Calculated results with some random noise added

α-alumina (space group #167), Mg at the Al position adjacent to H in an interstitial position; approximate hybrid DFT (HSE06); pairing energy (n-type limit, EF = Ec, > 0 is attractive) -0.27 eV
monoclinic HfO2 (space group P21/c), interstitial O; approximate hybrid DFT (HSE06); (+2/+1) thermodynamic transition level above the valence band edge 0.6 eV
zinc-blende GaAs (space group F-43m), As on Ga's site next to Be on Ga's site; approximate hybrid DFT (HSE06); (+1/0) thermodynamic transition level above the valence band edge 0.72 eV
4H-silicon carbide, antisite C on the Si sublattice adjacent to N at the C position; approximate hybrid DFT (HSE06); (+1/0) thermodynamic transition level above the valence band edge 2.82 eV
SnO2 (space group P42/mnm), Hf migration by the interstitial mechanism, rutile, charge +4; approximate DFT (r2SCAN); migration barrier Em in the [0 0 1] direction 1.44 eV
α-quartz SiO2 (space group P3221), C on Si's site next to interstitial O; approximate hybrid DFT (HSE06) (remark: the host may rearrange around C_Si–O_i(+2)); (+2/+1) thermodynamic transition level above the valence band edge 0.16 eV
wurtzite beryllium oxide (space group #186), B at the Be position adjacent to a Be monovacancy; approximate hybrid DFT (HSE06); pairing energy (neutral defects, > 0 is attractive) 7.4 eV
HZO (HfZrO₄) (space group #7), La at the Hf position adjacent to an O monovacancy, compositionally ordered alloy; approximate hybrid DFT (HSE06); (+1/0) thermodynamic transition level above the valence band edge 3.62 eV
gallium nitride (GaN), P at the N position adjacent to a N self-interstitial; approximate hybrid DFT (HSE06) (remark: P_N–N_i(+3) has rearranged away from the named sites); (+3/+1) thermodynamic transition level above the valence band edge 1.1 eV
hexagonal lanthanum oxide (space group #164), Si at the La position adjacent to an O self-interstitial; approximate hybrid DFT (HSE06); pairing energy ((Si_La–Oᵢ)⁺¹ formed from Si_La⁺¹ + Oᵢ⁰, > 0 is attractive) -0.29 eV
indium phosphide (InP), Si at the In position adjacent to a P monovacancy; approximate hybrid DFT (HSE06) (remark: at or just beyond a band edge in HSE06); (0/-1) thermodynamic transition level above the valence band edge 1.54 eV
rhombohedral lanthanum aluminate (space group #167), F at the O position adjacent to an Al monovacancy; approximate hybrid DFT (HSE06) (remark: the host may rearrange around F_O–v_Al(0)); pairing energy (neutral defects, > 0 is attractive) 5.26 eV
β-gallium oxide, Be at the Ga position adjacent to In at the Ga position; approximate hybrid DFT (HSE06); (+1/0) thermodynamic transition level above the valence band edge 0.69 eV
diamond-cubic Ge (space group Fd-3m), C on Ge's site next to interstitial F; approximate hybrid DFT (HSE06); (+1/-1) thermodynamic transition level above the valence band edge 0.11 eV
MgO (space group Fm-3m), Na on Mg's site next to a vacancy of O; approximate hybrid DFT (HSE06); (+1/0) thermodynamic transition level above the valence band edge 3.2 eV
bulk 2H-tungsten diselenide (space group #194), Arᵢ migration, charge state 0; approximate DFT (r2SCAN) (remark: r2SCAN's barrier changed by -0.32 eV from the smaller supercell to the larger, so it may not be converged in the cell's size); 2D migration barrier in the (0 0 1) plane 1.62 eV
In2O3 (space group Ia-3), As migration by the interstitial mechanism, bixbyite, charge +3; approximate hybrid DFT (HSE06); three-dimensional migration energy 1.58 eV
carbon (C) (space group #227), substitutional As adjacent to substitutional As; approximate hybrid DFT (HSE06) (remark: As_C–As_C(0) has rearranged away from the named sites; the host may rearrange around As_C–As_C(0); As_C–As_C(0) may not be converged); pairing energy (neutral defects, > 0 is attractive) 1.28 eV
β-silicon nitride, Si monovacancy; approximate hybrid DFT (HSE06) (remark: v_Si can rearrange into a lower defect); (-1/-2) thermodynamic transition level below the conduction band edge 3.81 eV
garnet YAG (space group #230), Kᵢ migration, charge state +1; approximate DFT (r2SCAN) (remark: 1 of the search's elastic bands or relaxations gave no result, which could hide a lower path); three-dimensional migration energy 1.07 eV
h-boron nitride, C at the B position adjacent to H in an interstitial position; approximate hybrid DFT (HSE06); pairing energy ((C_B–Hᵢ)⁰ formed from C_B⁺¹ + Hᵢ⁻¹, > 0 is attractive) 2.84 eV
sinoite (disilicon dinitride oxide), F at the O position adjacent to a N monovacancy; approximate hybrid DFT (HSE06) (remark: F_O–v_N(0) can rearrange into a lower defect; F_O–v_N can rearrange into a lower defect); (+2/0) thermodynamic transition level above the valence band edge 2.56 eV
rhombohedral yttrium oxyfluoride (space group #166), Nᵢ migration, charge state -3; approximate DFT (r2SCAN) (remark: In r2SCAN a form with the displaced host atom further from the guest, or the host further rearranged, lies up to 0.5 eV below the lowest compact form; In r2SCAN the search met a form with two or more host atoms on other elements' sites, 1.3 eV under the path's top); 2D migration barrier in the (0 0 1) plane 2.27 eV
zinc selenide (ZnSe), selenium divacancy; approximate hybrid DFT (HSE06); (+4/+2) thermodynamic transition level below the conduction band edge 2.02 eV